According to ML-r²SCAN, Ca2Ga8CuSi3Ag3 (space group P4mm) has a predicted energy gap of 0.00 eV.

According to ML-r²SCAN, B2PS3F3 (space group P63/m) has an ε(0) of 4.44.